compound; method; remark; electron injection barrier [eV]
a-Sc0.6Si0.4N1.13/3C-SiC interface; ML-r²SCAN with hybrid band edges; "a learned potential made the glass; this method failed a lab check"; 1.6